Properties predicted by machine learning for known or invented materials (not first-principles results)

* crystalline TaW/amorphous Al₂O₃ gate stack: ML-r2SCAN (remark: a learned potential made the glass) rigid work of separation 3.03 J/m2
* Au3Sn on amorphous HfSiO4: ML-r2SCAN (remark: a learned potential made the glass) rigid work of separation 0.26 J/m2
* crystalline VC on amorphous Al2O3 with 7 O/nm² between them: ML-r2SCAN (remark: a learned potential made the glass) rigid work of separation 2.36 J/m2
* W₃Cd/amorphous SiO₂ gate stack: ML-r2SCAN (remark: a learned potential made the glass) rigid work of separation 0.66 J/m2
* CdNi/amorphous ZrO₂ gate stack: ML-r2SCAN (remark: a learned potential made the glass) rigid work of separation 0.67 J/m2
* CuLu/amorphous SiO₂ gate stack: ML-r2SCAN (remark: a learned potential made the glass) rigid work of separation 2.52 J/m2
* PtNb/amorphous SiO₂ gate stack: ML-r2SCAN (remark: a learned potential made the glass) rigid work of separation 1.32 J/m2
* crystalline Bi₃TiN₄/amorphous Al₂O₃ gate stack, interfacial oxygen 2 nm⁻²: ML-r2SCAN (remark: a learned potential made the glass) rigid work of separation 1.96 J/m2
* crystalline BiY/amorphous ZrO₂ gate stack: ML-r2SCAN (remark: a learned potential made the glass) rigid work of separation 2.19 J/m2
* Zr₃Mg/amorphous ZrO₂ gate stack, interfacial oxygen 4.5 nm⁻²: ML-r2SCAN (remark: a learned potential made the glass) rigid work of separation 3.62 J/m2
* largely disordered VLa/amorphous ZrO₂ gate stack, interfacial oxygen 4.5 nm⁻²: ML-r2SCAN (remark: a learned potential made the glass) rigid work of separation 4.02 J/m2
* TaZn on amorphous HfSiO4: ML-r2SCAN (remark: a learned potential made the glass) rigid work of separation 0.82 J/m2
* IrTl/amorphous HfO₂ gate stack, interfacial oxygen 7 nm⁻²: ML-r2SCAN (remark: a learned potential made the glass) rigid work of separation 2.02 J/m2
* crystalline NbPtN2 on amorphous Al2O3 with 4.5 O/nm² between them: ML-r2SCAN (remark: a learned potential made the glass) rigid work of separation 3.21 J/m2
* crystalline Lu₃YN₄/amorphous ZrO₂ gate stack: ML-r2SCAN (remark: a learned potential made the glass) rigid work of separation 2.54 J/m2
* Re₃Pb/amorphous HfO₂ gate stack: ML-r2SCAN (remark: a learned potential made the glass) rigid work of separation 0.24 J/m2
* crystalline W₃MoN₄/amorphous SiO₂ gate stack: ML-r2SCAN (remark: a learned potential made the glass) rigid work of separation 0.67 J/m2
* largely disordered Ni₃Hf/amorphous Al₂O₃ gate stack, interfacial oxygen 4.5 nm⁻²: ML-r2SCAN (remark: a learned potential made the glass) rigid work of separation 3.30 J/m2
* La₃Nb/amorphous Al₂O₃ gate stack: ML-r2SCAN (remark: a learned potential made the glass) rigid work of separation 3.13 J/m2
* crystalline MoTaC₂/amorphous Al₂O₃ gate stack, interfacial oxygen 4.5 nm⁻²: ML-r2SCAN (remark: a learned potential made the glass) rigid work of separation 2.13 J/m2
* crystalline PtZrC₂/amorphous SiO₂ gate stack: ML-r2SCAN (remark: a learned potential made the glass) rigid work of separation 0.93 J/m2
* crystalline TaHfN₂/amorphous HfO₂ gate stack, interfacial oxygen 4.5 nm⁻²: ML-r2SCAN (remark: a learned potential made the glass) rigid work of separation 5.29 J/m2
* Fe₃Cd/amorphous SiO₂ gate stack: ML-r2SCAN (remark: a learned potential made the glass) rigid work of separation 0.41 J/m2
* crystalline MoZrN2 on amorphous SiO2: ML-r2SCAN (remark: a learned potential made the glass) rigid work of separation 1.37 J/m2
* BeIn/amorphous Al₂O₃ gate stack: ML-r2SCAN (remark: a learned potential made the glass) rigid work of separation 1.37 J/m2
* Ga₃Al/amorphous ZrO₂ gate stack: ML-r2SCAN (remark: a learned potential made the glass) rigid work of separation 1.42 J/m2
* Ti₃Y/amorphous SiO₂ gate stack: ML-r2SCAN (remark: a learned potential made the glass) rigid work of separation 3.26 J/m2
* crystalline Ta3NbC4 on amorphous Al2O3: ML-r2SCAN (remark: a learned potential made the glass) rigid work of separation 1.33 J/m2
* AuCa/amorphous Al₂O₃ gate stack, interfacial oxygen 4.5 nm⁻²: ML-r2SCAN (remark: a learned potential made the glass) rigid work of separation 2.55 J/m2
* crystalline V₃WN₄/amorphous ZrO₂ gate stack, interfacial oxygen 2 nm⁻²: ML-r2SCAN (remark: a learned potential made the glass) rigid work of separation 3.21 J/m2
* IrMo/amorphous Al₂O₃ gate stack, interfacial oxygen 2 nm⁻²: ML-r2SCAN (remark: a learned potential made the glass) rigid work of separation 2.26 J/m2
* largely disordered Au₃Bi/amorphous Al₂O₃ gate stack, interfacial oxygen 2 nm⁻²: ML-r2SCAN (remark: a learned potential made the glass) rigid work of separation 1.56 J/m2